Estimates for ideal, clean interfaces

surrogate r2SCAN+rVV10 predicts that CdSnAs2 (101) on an AlSb (110) substrate has a work of separation of 0.82 J/m².
surrogate r2SCAN+rVV10 gives Ag(111) on SnO(001) (litharge structure) (remark: this method failed a lab check: a work of adhesion's change between two substrates) a work of separation of 0.89 J/m².
surrogate r2SCAN+rVV10 predicts that rhombohedral CuAlO2 (01-12) on a cubic GaN (100) substrate has a work of separation of 1.89 J/m².
surrogate r2SCAN+rVV10 predicts that Ir (111) bonded to WO3 (001) (remark: this method failed a lab check: a work of adhesion's change between two substrates) has a work of separation of 0.71 J/m².
surrogate r2SCAN+rVV10 predicts that FeRh (110) on a ScAl3 (100) substrate has a work of separation of 3.66 J/m².
surrogate r2SCAN+rVV10 predicts that PtSn2 (111) on a Cs (111) substrate has a work of separation of 0.81 J/m².
surrogate r2SCAN+rVV10 gives Ta5N6 (10-10) on a Nb5Si3 (100) substrate a work of separation of 4.52 J/m².
surrogate r2SCAN+rVV10 predicts that LaPd3 (110) on an Ag (111) substrate has a work of separation of 2.47 J/m².
surrogate r2SCAN+rVV10 gives Cu3Al (001) on a wurtzite CuI (10-10) substrate (remark: this method failed a lab check: work of separation) a work of separation of 1.1 J/m².
surrogate r2SCAN+rVV10 predicts that In (101) bonded to Bi2O3 (010) (remark: this method failed a lab check: a work of adhesion's change between two substrates) has a work of separation of 0.59 J/m².
surrogate r2SCAN+rVV10 gives P63/mmc Mg(0001) on Immm Na2PtO2(011) (remark: this method failed a lab check: work of separation) a work of separation of 0.85 J/m².
surrogate r2SCAN+rVV10 predicts that Al (001) bonded to HfGeO4 (112) (remark: this method failed a lab check: a work of adhesion's change between two substrates) has a work of separation of 1.95 J/m².
surrogate r2SCAN+rVV10 gives Fm-3m VH2(111) on F-43m AlSb(111)B (remark: this method failed a lab check: work of separation) a work of separation of 0.87 J/m².
surrogate r2SCAN+rVV10 predicts that P63/mmc Ti2AlC(0001) on Pm-3m SmRh(100) has a work of separation of 4.6 J/m².
surrogate r2SCAN+rVV10 predicts that CoSn2 (110) on a MgSe (100) substrate (remark: this method failed a lab check: work of separation) has a work of separation of 0.41 J/m².
surrogate r2SCAN+rVV10 gives Au (110) on an YGe3 (010) substrate a work of separation of 3.11 J/m².
surrogate r2SCAN+rVV10 gives I4/mmm Gd2BiO2(101) on Pm-3m HoHg(100) a work of separation of 2.41 J/m².
surrogate r2SCAN+rVV10 predicts that BaMoO3 (100) on an InS (100) substrate (remark: this method failed a lab check: work of separation) has a work of separation of 0.99 J/m².
surrogate r2SCAN+rVV10 predicts that NbAs2 (20-1) on a K2PdCl4 (001) substrate (remark: this method failed a lab check: work of separation) has a work of separation of 0.24 J/m².
surrogate r2SCAN+rVV10 gives Ag (100) on a BaTe2 (101) substrate (remark: this method failed a lab check: work of separation) a work of separation of 1.2 J/m².
surrogate r2SCAN+rVV10 gives MnAl (001) on a LaCu2 (0001) substrate a work of separation of 2.98 J/m².
surrogate r2SCAN+rVV10 gives Fe3C (010) on a CuBSe2 (103) substrate (remark: this method failed a lab check: work of separation) a work of separation of 1.99 J/m².
surrogate r2SCAN+rVV10 predicts that AlP (100) on a Ba2MgWO6 (100) substrate has a work of separation of 1.92 J/m².
surrogate r2SCAN+rVV10 gives HfRu (111) on a Pd3Te2 (021) substrate a work of separation of 3.6 J/m².